Estimates for ideal, clean interfaces

At the estimated r2SCAN+rVV10 level, the fcc Al(110)/hexagonal Nb2AlC(0001) interface shows a W_sep of 3.85 J m⁻². At the estimated r2SCAN+rVV10 level, the cubic GaP(110)/tetragonal AgAlS2(110) interface shows a W_sep of 0.73 J m⁻². According to estimated r2SCAN+rVV10, the orthorhombic Pb2OClF(010)/cubic Si(100) interface has a W_sep of 0.74 J m⁻². At the estimated r2SCAN+rVV10 level, P63/mmc Nb2GaC(0001) on Cmce CoGe2(201) shows a W_sep of 4.39 J m⁻². At the estimated r2SCAN+rVV10 level, the tetragonal MnAl(201)/cubic YPt3(100) interface shows a W_sep of 4.23 J m⁻². According to estimated r2SCAN+rVV10, the rock-salt TbTe(100)/monoclinic BiSe2(10-1) interface (remark: this method failed a lab check: work of separation) has a W_sep of 1.16 J m⁻². According to estimated r2SCAN+rVV10, P63/mmc Dy(10-11) on Pnma Ni2Ge(100) has a W_sep of 3.26 J m⁻². According to estimated r2SCAN+rVV10, the ε-Cu15Si4(110)/cubic BaSe(100) interface (remark: this method failed a lab check: work of separation) has a W_sep of 1.27 J m⁻².